A fitted model's guesses for known or invented materials (not calculations).

## Ru(0001) on a ZnSb2O6(101) substrate
ML-r2SCAN+rVV10 with HSE06 band edges results
remark: this method failed a lab check
n-SBH: -0.12 eV

## In0.125Al0.875As0.25Sb0.75/InAlAs (In content 81.25%), (001) orientation, at the in-plane lattice constant of Al0.0625Ga0.9375Sb
ML-HSE06 + spin-orbit coupling results
remark: this method failed a lab check
barrier height for electrons going from In0.125Al0.875As0.25Sb0.75 to In0.8125Al0.1875As: -1.09 eV

## GaSi6Bi6As3P6O45 (space group #146)
ML-r2SCAN meta-GGA results
static dielectric constant ε0: 12.3

## Mg8O7(O2) (space group R-3m), (0001) surface, from the bulk band edges
ML-HSE06 hybrid DFT results
IP: 7.05 eV